Machine-learning estimates, not calculations

{"compound": "HfO2", "space_group": "Pca21, no. 29", "system": "Si atom occupying a Hf lattice site next to an interstitial Na atom (Si_{Hf}–Na_{i})", "method": "ML-hybrid DFT (HSE06)", "E_bind for neutral pair from neutral constituents (isolated defects minus complex) [eV]": 1.6}
{"compound": "Si", "system": "interstitial K atom next to an interstitial O atom (K_{i}–O_{i})", "method": "ML-estimated hybrid DFT (HSE06)", "E_bind for (K_{i}–O_{i})⁺ formed from K_{i}⁺ + O_{i}⁰ (isolated defects minus complex) [eV]": 0.38}
{"compound": "α-quartz GeO2", "space_group": "P3121", "system": "Ag on Ge's site next to interstitial vanadium (V, which isn't a vacancy)", "method": "ML-hybrid DFT (HSE06)", "E_bind for (Ag_{Ge}–vanadium_{i})⁻ formed from Ag_{Ge}²⁻ + vanadium_{i}⁺ (isolated defects minus complex) [eV]": 3.76}